Crystal, Space group, System, Method, Result
Ir2Si/ZnSe (001) interface, -, -, ML-DFT-r2SCAN, interface energy 1.36 J/m²
ZnAlAsTe, R3m, (11-20) surface plane, ML-r2SCAN+rVV10, ionization potential 5.48 eV